Neural-network predictions:

When TeP2Se3S3 in P3 is calculated with ML-r²SCAN+rVV10, the minimum lattice thermal conductivity is 0.376 W/(m K). When VMn2Ir3 in Cmmm is calculated with ML-DFT (r2SCAN) (remark: probably metallic, and in good metals electrons carry most of the heat), the minimum lattice thermal conductivity is 1.08 W/(m K). When Sr3Fe2Cr2O12 in P1, no. 1 is calculated with ML-r²SCAN+U, the minimum lattice thermal conductivity is 1.18 W/(m K). We ran ML-DFT (r2SCAN) on Ni2Au2Zn3 in C2/m, no. 12 (remark: probably metallic, and in good metals electrons carry most of the heat) and found that its minimum lattice thermal conductivity is 0.736 W/(m K). When SmEr7Re12As20 in P-1, no. 2 is calculated with ML-DFT (r2SCAN), the minimum lattice thermal conductivity is 0.727 W/(m K). When La3Ca2Hf3 in P63/mcm, no. 193 is calculated with ML-r²SCAN+rVV10 (remark: probably metallic, and in good metals electrons carry most of the heat), the minimum lattice thermal conductivity is 0.373 W/(m K). We ran ML-DFT (r2SCAN) on SrMgZnSi2 in I-4m2, no. 119 (remark: probably metallic, and in good metals electrons carry most of the heat) and found that its minimum lattice thermal conductivity is 0.94 W/(m K). We ran ML-r²SCAN+U on Co3Fe4(VO4)6 in P21 and found that its minimum lattice thermal conductivity is 1.41 W/(m K). We ran ML-DFT (r2SCAN) on Hf3Fe2Ni in P4/mmm (remark: probably metallic, and in good metals electrons carry most of the heat) and found that its minimum lattice thermal conductivity is 0.798 W/(m K). We ran ML-DFT (r2SCAN) on PuMgIn2Bi4O12 in R-3, no. 148 and found that its minimum lattice thermal conductivity is 0.825 W/(m K). When SrCaSi2 in Pnma, no. 62 is calculated with ML-DFT (r2SCAN) (remark: probably metallic, and in good metals electrons carry most of the heat), the minimum lattice thermal conductivity is 0.827 W/(m K). We ran ML-DFT (r2SCAN) on Sc4CuGa3 in R-3m, no. 166 (remark: probably metallic, and in good metals electrons carry most of the heat) and found that its minimum lattice thermal conductivity is 0.88 W/(m K). When Tb15Te14S7 in C2/m is calculated with ML-DFT (r2SCAN) (remark: probably metallic, and in good metals electrons carry most of the heat), the minimum lattice thermal conductivity is 0.445 W/(m K). We ran ML-DFT (r2SCAN) on Zr6SnSi2 in P-62c, no. 190 (remark: probably metallic, and in good metals electrons carry most of the heat) and found that its minimum lattice thermal conductivity is 0.89 W/(m K). When Sc2RuGaC in P4/mmm, no. 123 is calculated with ML-DFT (r2SCAN) (remark: probably metallic, and in good metals electrons carry most of the heat), the minimum lattice thermal conductivity is 1.23 W/(m K). We ran ML-DFT (r2SCAN) on La2Mn3PtSi4 in I-4, no. 82 (remark: probably metallic, and in good metals electrons carry most of the heat) and found that its minimum lattice thermal conductivity is 0.89 W/(m K). When Sc6CuAl3 in C2/m, no. 12 is calculated with ML-DFT (r2SCAN) (remark: probably metallic, and in good metals electrons carry most of the heat), the minimum lattice thermal conductivity is 0.98 W/(m K). We ran ML-r²SCAN+rVV10 on SrRhGe in P4/nmm (remark: probably metallic, and in good metals electrons carry most of the heat) and found that its minimum lattice thermal conductivity is 0.562 W/(m K). When Hf2ZrTa3Mn3GaNi2 in C2 is calculated with ML-DFT (r2SCAN) (remark: probably metallic, and in good metals electrons carry most of the heat), the minimum lattice thermal conductivity is 0.90 W/(m K). When Y2PaTc2 in C2/c, no. 15 is calculated with ML-DFT (r2SCAN) (remark: probably metallic, and in good metals electrons carry most of the heat), the minimum lattice thermal conductivity is 0.531 W/(m K). When CeRhIn2 in Cmcm, no. 63 is calculated with ML-DFT (r2SCAN) (remark: probably metallic, and in good metals electrons carry most of the heat), the minimum lattice thermal conductivity is 0.512 W/(m K). We ran ML-DFT (r2SCAN) on Mg8Zn3Co in P4/mmm (remark: probably metallic, and in good metals electrons carry most of the heat) and found that its minimum lattice thermal conductivity is 0.88 W/(m K). When Ba2Zn(BO3)2 in C2/m, no. 12 is calculated with ML-DFT (r2SCAN), the minimum lattice thermal conductivity is 1.03 W/(m K). We ran ML-DFT (r2SCAN) on Ca7Cr2Sn14Ir15 in Pm, no. 6 (remark: probably metallic, and in good metals electrons carry most of the heat) and found that its minimum lattice thermal conductivity is 0.601 W/(m K). When C4H8N2O6U in C2/c, no. 15 is calculated with ML-r²SCAN+rVV10, the minimum lattice thermal conductivity is 0.829 W/(m K). We ran ML-r²SCAN+rVV10 on La2PuSe6S2 in P-6m2, no. 187 (remark: probably metallic, and in good metals electrons carry most of the heat) and found that its minimum lattice thermal conductivity is 0.441 W/(m K). When Fe7F8 in P2/m, no. 10 is calculated with ML-DFT (r2SCAN) (remark: probably metallic, and in good metals electrons carry most of the heat), the minimum lattice thermal conductivity is 0.93 W/(m K). When CsK2Mn3(P2O7)2F in P2/c, no. 13 is calculated with ML-r²SCAN+U, the minimum lattice thermal conductivity is 1.05 W/(m K). We ran ML-DFT (r2SCAN) on Mn2P3 in C2/m, no. 12 (remark: probably metallic, and in good metals electrons carry most of the heat) and found that its minimum lattice thermal conductivity is 1.53 W/(m K). We ran ML-DFT (r2SCAN) on Zr12Mn2GaC6S12 in Pmmm, no. 47 (remark: probably metallic, and in good metals electrons carry most of the heat) and found that its minimum lattice thermal conductivity is 1.13 W/(m K). When Si2CaF6 in Immm is calculated with ML-DFT (r2SCAN), the minimum lattice thermal conductivity is 0.90 W/(m K). We ran ML-DFT (r2SCAN) on BaRaSn2O6 in P1 and found that its minimum lattice thermal conductivity is 1.02 W/(m K).